At the ML-r2SCAN+rVV10 level, melt-quenched amorphous Si0.144C0.678N0.178:H (10 at.% H, ρ = 2.474 g/cm³) (remark: a learned potential made the glass) shows an elastic modulus (E) of 228 GPa. According to ML-r2SCAN+rVV10, amorphous Hf66Ba26Si8 oxide (remark: a learned potential made the glass) has an elastic modulus (E) of 91 GPa. At the ML-r2SCAN+rVV10 level, a-HfNbZrOx (Hf:Nb:Zr = 78:13:9) (remark: a learned potential made the glass) shows an elastic modulus (E) of 141 GPa. At the ML-r2SCAN+rVV10 level, amorphous Al47B33Hf20 oxide (remark: a learned potential made the glass) shows an elastic modulus (E) of 117 GPa. At the ML-r2SCAN+rVV10 level, melt-quenched amorphous Te-S-Ag (12 at.% S and 5 at.% Ag, balance Te) (remark: a learned potential made the glass) shows an elastic modulus (E) of 21.2 GPa. At the ML-r2SCAN+rVV10 level, amorphous Ga22S30Si48 (remark: a learned potential made the glass) shows an elastic modulus (E) of 72 GPa. At the ML-r2SCAN+rVV10 level, melt-quenched amorphous aluminum tantalum barium oxide (Ta/(Al+Ta+Ba) = 0.38, Ba/(Al+Ta+Ba) = 0.09) (remark: a learned potential made the glass) shows an elastic modulus (E) of 104 GPa. At the ML-r2SCAN+rVV10 level, amorphous Ta63Al16Li15La6 oxide (remark: a learned potential made the glass) shows an elastic modulus (E) of 92 GPa. According to ML-r2SCAN+rVV10, melt-quenched amorphous Hf-Se-Sn (40 at.% Se and 6 at.% Sn, balance Hf) (remark: a learned potential made the glass) has an elastic modulus (E) of 84 GPa. At the ML-r2SCAN+rVV10 level, melt-quenched amorphous magnesium boron oxide (Mg0.76B0.24O1.12) (remark: a learned potential made the glass) shows an elastic modulus (E) of 112 GPa. According to ML-r2SCAN+rVV10, melt-quenched amorphous BSiON (20.2 at.% B, 20.2 at.% Si, 37.6 at.% O and 22.1 at.% N) (remark: a learned potential made the glass) has an elastic modulus (E) of 84 GPa. At the ML-r2SCAN+rVV10 level, melt-quenched amorphous Te-Sb-Se (10 at.% Sb and 4 at.% Se, balance Te) (remark: a learned potential made the glass) shows an elastic modulus (E) of 19.7 GPa. At the ML-r2SCAN+rVV10 level, amorphous La71Ba29 oxide (remark: a learned potential made the glass) shows an elastic modulus (E) of 57 GPa. According to ML-r2SCAN+rVV10, melt-quenched amorphous Si0.753C0.247:H (11 at.% H, ρ = 2.175 g/cm³) (remark: a learned potential made the glass) has an elastic modulus (E) of 112 GPa. At the ML-r2SCAN+rVV10 level, amorphous Ge75Ti25 oxynitride with 65% N (remark: a learned potential made the glass) shows an elastic modulus (E) of 119 GPa. According to ML-r2SCAN+rVV10, melt-quenched amorphous hafnium yttrium zirconium oxide (Y/(Hf+Y+Zr) = 0.31, Zr/(Hf+Y+Zr) = 0.21) (remark: a learned potential made the glass) has an elastic modulus (E) of 136 GPa. At the ML-r2SCAN+rVV10 level, melt-quenched amorphous Ag-Te-Se (41 at.% Te and 15 at.% Se, balance Ag) (remark: a learned potential made the glass) shows an elastic modulus (E) of 33.9 GPa. According to ML-r2SCAN+rVV10, melt-quenched amorphous Ge-Te-Ga (43 at.% Te and 13 at.% Ga, balance Ge) (remark: a learned potential made the glass) has an elastic modulus (E) of 37.8 GPa. At the ML-r2SCAN+rVV10 level, melt-quenched amorphous As-In (39 at.% In, balance As) (remark: a learned potential made the glass) shows an elastic modulus (E) of 45.5 GPa. According to ML-r2SCAN+rVV10, amorphous Nb67Ti33 oxide (remark: a learned potential made the glass) has an elastic modulus (E) of 81 GPa. According to ML-r2SCAN+rVV10, melt-quenched amorphous tungsten silicon tantalum oxide (Si/(W+Si+Ta) = 0.18, Ta/(W+Si+Ta) = 0.15) (remark: a learned potential made the glass) has an elastic modulus (E) of 43.3 GPa. According to ML-r2SCAN+rVV10, melt-quenched amorphous niobium calcium oxide (Ca/(Nb+Ca) = 0.25) (remark: a learned potential made the glass) has an elastic modulus (E) of 69 GPa. According to ML-r2SCAN meta-GGA, melt-quenched amorphous S-Co-B-Cr (27 at.% Co, 22 at.% B and 11 at.% Cr, balance S) (remark: a learned potential made the glass; the modulus is about 15% above a fully relaxed glass's) has an elastic modulus (E) of 84 GPa. At the ML-r2SCAN+rVV10 level, melt-quenched amorphous Se-S-Ag (36 at.% S and 10 at.% Ag, balance Se) (remark: a learned potential made the glass) shows an elastic modulus (E) of 16.7 GPa. At the ML-r2SCAN+rVV10 level, amorphous Ge18As27Se55 (remark: a learned potential made the glass) shows an elastic modulus (E) of 16.7 GPa. According to ML-r2SCAN+rVV10, melt-quenched amorphous Te-Ge-Ga-Al (29 at.% Ge, 19 at.% Ga and 12 at.% Al, balance Te) (remark: a learned potential made the glass) has an elastic modulus (E) of 44.7 GPa. At the ML-r2SCAN+rVV10 level, melt-quenched amorphous tantalum germanium titanium oxide (Ge/(Ta+Ge+Ti) = 0.34, Ti/(Ta+Ge+Ti) = 0.12) (remark: a learned potential made the glass) shows an elastic modulus (E) of 79 GPa. According to ML-r2SCAN meta-GGA, amorphous Si32Ba68 (remark: a learned potential made the glass; the modulus is about 15% above a fully relaxed glass's) has an elastic modulus (E) of 20.9 GPa. At the ML-r2SCAN meta-GGA level, a-Fe-B-Mo (28 at.% B and 15 at.% Mo, balance Fe) (remark: a learned potential made the glass; the modulus is about 15% above a fully relaxed glass's) shows an elastic modulus (E) of 196 GPa. At the ML-r2SCAN+rVV10 level, melt-quenched amorphous B0.815N0.185:H (73 at.% H, ρ = 2.483 g/cm³) (remark: a learned potential made the glass) shows an elastic modulus (E) of 316 GPa. At the ML-r2SCAN meta-GGA level, a-Mo-Ni (29 at.% Ni, balance Mo) (remark: a learned potential made the glass; the modulus is about 15% above a fully relaxed glass's) shows an elastic modulus (E) of 169 GPa. According to ML-r2SCAN meta-GGA, a-Zr-P-Nb (28 at.% P and 7 at.% Nb, balance Zr) (remark: a learned potential made the glass; the modulus is about 15% above a fully relaxed glass's) has an elastic modulus (E) of 127 GPa.